Estimated by a model fitted to DFT

Formula & Method & Remark & Interface separation energy [J m-2] \\
\hline
tetragonal BaNb$_7$O$_9$(001) with a cubic niobium nitride (100) overlayer & estimated r2SCAN+rVV10 & - & 1.19 \\
orthorhombic platinum dioxide (010) with a monoclinic zirconium tritelluride (10-1) overlayer & estimated r2SCAN+rVV10 & this method failed a lab check: work of separation & 1.57 \\
B2 HoHg(111) with a β-Co(111) overlayer & estimated r2SCAN+rVV10 & - & 2.93 \\
P63/mmc Tl(10-10) on Cmcm TiSi2(001) & estimated r2SCAN+rVV10 & - & 1.06 \\
P4/mmm PdHg(101) on Fm-3m Yb(100) & estimated r2SCAN+rVV10 & - & 2.35 \\
C2/c Lu2SiO5(10-1) on F-43m BeS(111)B & estimated r2SCAN+rVV10 & - & 1.37 \\
rock-salt strontium polonide (100) with a fcc copper(111) overlayer & estimated r2SCAN+rVV10 & this method failed a lab check: work of separation & 1.08 \\
Pm-3m LaMg(110) on P21/c LaTaO4(100) & estimated r2SCAN+rVV10 & this method failed a lab check: work of separation & 1.57 \\
α-GaGeTe(0001) with a cubic TaIr$_3$(111) overlayer & estimated r2SCAN+rVV10 & this method failed a lab check: work of separation & 1.11 \\
trigonal CaCd$_2$Sb$_2$(10-11) with a B2 LiTl(111) overlayer & estimated r2SCAN+rVV10 & this method failed a lab check: work of separation & 0.89 \\
P63/mmc Sr(10-11) on R-3m Th3N4(0001) & estimated r2SCAN+rVV10 & this method failed a lab check: work of separation & 1.02 \\
spinel silver molybdate (110) with a L12 TmIn$_3$(110) overlayer & estimated r2SCAN+rVV10 & this method failed a lab check: work of separation & 2.37 \\